ML estimates for known or invented materials

Crystal & Theory & Electron injection barrier [eV] \\
\hline
Au (111) on top of CaMoO4 (112) & ML-r2SCAN+rVV10 with HSE06 band edges & 1.39 \\
V (110) on top of AlN (10−10) & ML-r2SCAN+rVV10 with HSE06 band edges & 2.60 \\
NiAl (110) on top of InTaO4 (010) & ML-r2SCAN+rVV10 with HSE06 band edges & 1.46 \\
Bi (0001) on top of AlN (10−10) & ML-r2SCAN+rVV10 with HSE06 band edges & 3.20 \\
CuZn (110) on top of Mg2SiO4 (100) & ML-r2SCAN+rVV10 with HSE06 band edges & 3.43 \\
Al(111) on YAlO3(001) (orthorhombic perovskite structure) & ML-r2SCAN+rVV10 with HSE06 band edges & 2.86 \\
Zn (0001) on top of anatase-structured TiO2 (101) & ML-r2SCAN+rVV10 with HSE06 band edges & 0.17 \\
Sb(0001) on Li2O(110) (antifluorite structure) & ML-r2SCAN+rVV10 with HSE06 band edges & 4.51 \\
CoAl(110) on Zr-ended CaZrO3(010) (orthorhombic perovskite structure) & ML-r2SCAN+rVV10 with HSE06 band edges & 2.20 \\
Ta (110) on top of NaF (110) & ML-r2SCAN+rVV10 with HSE06 band edges & 1.91 \\
La (001) on top of BaWO4 (001) & ML-r2SCAN+rVV10 with HSE06 band edges & 1.00 \\
Rh (111) on top of corundum-structured Al2O3 (01−12) & ML-r2SCAN+rVV10 with HSE06 band edges & 4.49 \\
Cr (110) on top of quartz-structured GeO2 (0001) & ML-r2SCAN+rVV10 with HSE06 band edges & 0.93 \\
Al (001) on top of rutile-structured GeO2 (101) & ML-r2SCAN+rVV10 with HSE06 band edges & 0.25 \\
Hf(0001) on SrMoO4(001) (scheelite structure) & ML-r2SCAN+rVV10 with HSE06 band edges & 0.65 \\
Tl (0001) on top of Sc2O3 (110) & ML-r2SCAN+rVV10 with HSE06 band edges & 2.16 \\
Al3Sc (111) on top of SrO (110) & ML-r2SCAN+rVV10 with HSE06 band edges & 0.86 \\
Re (0001) on top of LaOCl (001) & ML-r2SCAN+rVV10 with HSE06 band edges & 1.70 \\
Co (0001) on top of B2O3 (01−11) & ML-r2SCAN+rVV10 with HSE06 band edges & 3.38 \\
Pd (111) on top of ZnTiO3 (10−14) & ML-r2SCAN+rVV10 with HSE06 band edges & 1.91 \\
Bi (0001) on top of Li3PO4 (110) & ML-r2SCAN+rVV10 with HSE06 band edges & 5.10 \\
Pt3Sn (111) on top of Ta2O5 (110) & ML-r2SCAN+rVV10 with HSE06 band edges & 2.31 \\
Pt (111) on top of BaO (110) & ML-r2SCAN+rVV10 with HSE06 band edges & 1.52 \\
Zr(0001) on Li3PO4(110) (lithiophosphate structure) & ML-r2SCAN+rVV10 with HSE06 band edges & 3.37 \\
Hf (0001) on top of AlF3 (10−10) & ML-r2SCAN+rVV10 with HSE06 band edges & 3.18 \\
CuAu (101) on top of Sr-terminated SrHfO3 (101) & ML-r2SCAN+rVV10 with HSE06 band edges & 2.98 \\
Nb(110) on SrMoO4(112) (scheelite structure) & ML-r2SCAN+rVV10 with HSE06 band edges & 0.70 \\
Li (110) on top of BaWO4 (001) & ML-r2SCAN+rVV10 with HSE06 band edges & 0.85 \\
Ir (001) on top of AlPO4 (10−12) & ML-r2SCAN+rVV10 with HSE06 band edges & 3.45 \\
Rh(001) on YVO4(100) (zircon structure) & ML-r2SCAN+rVV10 with HSE06 band edges & 0.68 \\
Cu (111) on top of CaWO4 (112) & ML-r2SCAN+rVV10 with HSE06 band edges & 1.39 \\
Co (0001) on top of corundum-structured In2O3 (0001) & ML-r2SCAN+rVV10 with HSE06 band edges & -0.25 \\